We used a machine-learned model to estimate what the named method would give for every value below; these are not calculations or measurements. Some random noise has been added.

What does ML-r²SCAN give for the best-site segregation energy of an interface between BaSi and Si(100) containing an extra Fe atom between lattice sites (remark: an idealized interface)? about -1.6 eV.
Method: ML-r²SCAN; property: work of separation (relaxed separated slabs minus the joined interface, per unit area, with the impurity on its preferred side); structure: the interface between Rh(111) and Ta-terminated TaN(0001) (tungsten carbide type) containing 11.5 atoms/nm² of S (remark: not checked against measurements); value: 1.2 J/m².
Result for a single Cu interstitial at the interface of SiGe(100) with an overlayer of CoSi (FeSi type) (remark: an idealized interface), ML-r²SCAN level, interface segregation energy (referenced to the dopant inside the semiconductor, negative if the best interface site attracts it): -2.2 eV.
Entry for Ga replacing Al neighboring a native O interstitial in θ-aluminium oxide (C2/m, no. 12): ML-HSE complex binding energy for neutral defects (energy cost of separating the pair) = 0.3 eV.
System: a vacancy decorated with one Bi and three Zn on adjacent substitutional sites in diamond-cubic Ge (Fd-3m); functional: ML-HSE; total binding energy (energy released on assembling the neutral cluster from isolated neutral defects): about 4.7 eV.
The ML-HSE result for the binding energy for neutral pair from neutral constituents (positive means attraction) of a cobalt-for-titanium substitution neighboring an interstitial chromium atom (Co_Ti–Cr_i) in antiferrodistortive strontium titanate is 4.25 eV.
Result for In on Ge's site next to P on Si's site in zinc-blende SiGe (F-43m, an ordered alloy), ML-HSE level, binding energy (positive if they attract) (between neutral defects): 2.16 eV.
At the ML-HSE level, the Eb (neutral defects, positive means attraction) for Al on Ge's site next to interstitial B in diamond-cubic Ge (Fd-3m) is about 0.93 eV.
The ML-r²SCAN result for the relaxed work of separation of B-terminated aluminium diboride-structured VB$_{2}$(0001) coated with Ir(111), with 5.6e14 B atoms per square centimetre at the boundary (remark: not checked against measurements) is about 3.3 J/m².
Evaluating the binding energy (positive if they attract) (between neutral defects) for a pair made of Si-site Sb and a Co interstitial defect (Sb_Si–Coᵢ) in zinc-blende SiGe (F4̄3m, #216, ordered alloy) with ML-HSE gives 0.6 eV.
Applied to Ru(0001) bonded to Pd-terminated delafossite-structured PdCoO$_{2}$(0001) with F at 4.2 atoms per nm² in between (remark: this method has passed no lab check, and failed one on pairs that react), ML-r²SCAN+rVV10 gives the relaxed film-substrate work of separation as about 3.02 J/m².
Checked the ML-r²SCAN segregation energy per dopant atom for one Ta atom in an interstitial position at the boundary between Ge(110) and a film of Ni$_{3}$Ge (remark: an idealized interface) and got about -2.6 eV.
We report the ML-HSE binding energy of the complex (neutral defects, positive = bound) for Ru on Mo's site next to interstitial F in 2H-MoS2 (P63/mmc) as 0.9 eV.
If you need the total complex binding energy (summed formation energies of the neutral constituents minus that of the neutral cluster) for the dopant-decorated vacancy N2Sn2V in diamond cubic Si (Fd-3m), ML-HSE gives 6.48 eV.
For a system consisting of an adsorbed Mo atom in the first coordination shell of an adsorbed F atom in single-layer MoTe$_{2}$ (remark: all defects neutral), the ML-HSE defect-defect binding energy is 1.3 eV.
